ML estimates for known or invented materials.

1. FeInBa2SiSe8 [P3m1, #156]: ML-r2SCAN+rVV10 lattice vibrational free energy at 600 K -202 meV/atom
2. BaPtIn3 [I4mm]: ML-r²SCAN lattice vibrational free energy at 600 K -245 meV/atom